Compound & Method & Remark & Result \\
\hline
junction between β-Al$_{0.5}$In$_{0.25}$Ga$_{1.25}$O$_{3}$ and β-Al$_{1.5}$In$_{0.5}$O$_{3}$ on a (001) β-Al$_{0.5}$Ga$_{1.5}$O$_{3}$ substrate & an ML model of a dielectric-dependent hybrid + spin-orbit coupling & this method failed a lab check & valence band offset E$_{v}$(β-Al$_{0.5}$In$_{0.25}$Ga$_{1.25}$O$_{3}$) − E$_{v}$(β-Al$_{1.5}$In$_{0.5}$O$_{3}$) 0.31 eV \\
junction between PbTiO$_{3}$ and LaScO$_{3}$ on a (001) Ba$_{0.5}$Sr$_{0.5}$TiO$_{3}$ substrate & an ML model of a dielectric-dependent hybrid + spin-orbit coupling & this method failed a lab check & valence band offset E$_{v}$(PbTiO$_{3}$) − E$_{v}$(LaScO$_{3}$) 1.07 eV \\
junction between BaSn$_{0.5}$Ti$_{0.5}$O$_{3}$ and SrHfO$_{3}$ on a (001) PbZr$_{0.75}$Sn$_{0.25}$O$_{3}$ substrate & an ML model of a dielectric-dependent hybrid + spin-orbit coupling & this method failed a lab check & valence band offset E$_{v}$(BaSn$_{0.5}$Ti$_{0.5}$O$_{3}$) − E$_{v}$(SrHfO$_{3}$) 0.32 eV \\
junction between β-Al$_{0.5}$Ga$_{1.5}$O$_{3}$ and β-Al$_{0.75}$In$_{0.25}$GaO$_{3}$ on a (001) β-Al$_{0.75}$Ga$_{1.25}$O$_{3}$ substrate & an ML model of a dielectric-dependent hybrid + spin-orbit coupling & this method failed a lab check & valence band offset E$_{v}$(β-Al$_{0.5}$Ga$_{1.5}$O$_{3}$) − E$_{v}$(β-Al$_{0.75}$In$_{0.25}$GaO$_{3}$) 0.00 eV \\